Estimated by a model fitted to DFT

When Zr-vacancy-assisted migration of Zr-site Fe in monoclinic ZrO₂ (P2₁/c) (q = -3) is calculated with ML-estimated r²SCAN, the migration barrier is 2.74 eV.
When W hopping between interstitial positions in zinc-blende GaAs (F4̄3m) (q = +1) is calculated with ML-r²SCAN, the migration barrier is 1.11 eV.
We ran ML-r²SCAN on Mo hopping between interstitial positions in θ-Al₂O₃ (C2/m) (q = +4) and found that its migration barrier is 1.6 eV.
When vanadium hopping between interstitial positions in zircon-type ZrSiO₄ (I4₁/amd) (q = +2) is calculated with ML-estimated HSE06, the migration barrier is 0.95 eV.
When Bi migration by the interstitial mechanism in SiGe (F-43m) (ordered zinc-blende, charge +1) is calculated with estimated r²SCAN, the migration barrier is 1.46 eV.
We ran ML-estimated r²SCAN on Hf-vacancy-assisted migration of Hf-site In in monoclinic HfO₂ (P2₁/c) (q = -5) and found that its migration barrier is 2.34 eV.
When Cu hopping between interstitial positions in zinc-blende BAs (F4̄3m) (q = 0) is calculated with ML-predicted r²SCAN, the migration barrier is 1 eV.
When Sc hopping between interstitial positions in rutile TiO₂ (P4₂/mnm) (q = +3) is calculated with estimated r²SCAN, the migration barrier is 0.78 eV.
When I hopping between interstitial positions in hexagonal La₂O₃ (P3̄m1) (q = -1) is calculated with surrogate r²SCAN, the migration barrier is 0.83 eV.
When Si-vacancy-assisted migration of Si-site O in 4H-SiC (P6₃mc) (q = -1) is calculated with estimated r²SCAN, the migration barrier is 6.48 eV.
We ran ML-estimated r²SCAN on Rh-vacancy-assisted migration of Rh-site As in fcc Rh (Fm3̄m) and found that its migration barrier is 1.39 eV.
When Ta-vacancy-assisted migration of Ta-site Sn in rock-salt TaC (Fm3̄m) is calculated with surrogate r²SCAN, the migration barrier is 4.73 eV.
We ran ML-estimated r²SCAN on Ge-vacancy-assisted migration of Ge-site I in diamond-cubic Ge (Fd3̄m) (q = -1) and found that its migration barrier is 1.43 eV.
When Mo migration by the interstitial mechanism in HfSiO4 (I41/amd) (zircon-type, charge 0) is calculated with ML-predicted HSE06, the migration barrier is 0.96 eV.
We ran ML-predicted r²SCAN on C-vacancy-assisted migration of C-site Ga in rock-salt TiC (Fm3̄m) and found that its migration barrier is 5.14 eV.
We ran surrogate r²SCAN on Zn-vacancy-assisted migration of Zn-site La in zinc-blende ZnS (F4̄3m) (q = -1) and found that its migration barrier is 1.77 eV.
We ran ML-predicted r²SCAN on Co migration by the interstitial mechanism in BN (P63/mmc) (hexagonal, charge 0) and found that its migration barrier is 0.16 eV.
We ran estimated HSE06 on Sn hopping between interstitial positions in zinc-blende GaP (F4̄3m) (q = +4) and found that its migration barrier is 2.17 eV.
We ran ML-estimated HSE06 on Re migration by the interstitial mechanism in InP (F-43m) (zinc-blende, charge 0) and found that its migration barrier is 0.98 eV.
When O-vacancy-assisted migration of O-site As in wurtzite BeO (P6₃mc) (q = -1) is calculated with estimated HSE06, the migration barrier is 5.56 eV.
We ran ML-r²SCAN on Pt migration by the vacancy mechanism in NiSi2 (Fm-3m) (fluorite-type, on Si's site, paired with a vacancy of Si) and found that its migration barrier is 2.02 eV.
When Bi hopping between interstitial positions in bulk 2H-MoS₂ (P6₃/mmc) (q = -1) is calculated with ML-r²SCAN, the migration barrier is 1.26 eV.
When Cr hopping between interstitial positions in wurtzite AlN (P6₃mc) (q = +1) is calculated with ML-HSE06, the migration barrier is 2.09 eV.
When C hopping between interstitial positions in rock-salt MgO (Fm3̄m) (q = +2) is calculated with ML-r²SCAN, the migration barrier is 1.76 eV.
When La migration by the interstitial mechanism in AlAs (F-43m) (zinc-blende, charge +3) is calculated with ML-r²SCAN, the migration barrier is 1.51 eV.
When Zr hopping between interstitial positions in bixbyite Sc₂O₃ (Ia3̄) (q = +2) is calculated with ML-estimated r²SCAN, the migration barrier is 2.08 eV.
When H hopping between interstitial positions in rutile SnO₂ (P4₂/mnm) (q = -1) is calculated with ML-predicted r²SCAN, the migration barrier is 0.59 eV.
When Cr migration by the interstitial mechanism in Ga2O3 (C2/m) (β-phase, charge +2) is calculated with ML-predicted r²SCAN, the migration barrier is 0.53 eV.
When Ge migration by the interstitial mechanism in YF3 (Pnma) (orthorhombic, charge -2) is calculated with surrogate r²SCAN, the migration barrier is 0.92 eV.
When He hopping between interstitial positions in orthorhombic Si₂N₂O (Cmc2₁) (q = -2) is calculated with ML-predicted HSE06, the migration barrier is 0.93 eV.
When Cd migration by the interstitial mechanism in GaN (P63mc) (wurtzite, charge +2) is calculated with ML-r²SCAN, the migration barrier is 0.95 eV.
When Ti migration by the vacancy mechanism in Al (Fm-3m) (fcc, on Al's site, paired with a vacancy of Al) is calculated with surrogate r²SCAN, the migration barrier is 1.38 eV.